compound  symmetry  system  functional  remark  transition level above valence band (+1/0) [eV]
rhombohedral MgO3Ti  R3c, No. 161  N_{O} defect  ML-r²SCAN with HSE06 band edges  further charges may be stable  2.0
orthorhombic Bi2K2NaSc  Ibam, No. 72  Bi_{i} defect  ML-r²SCAN with HSE06 band edges  further charges may be stable  0.5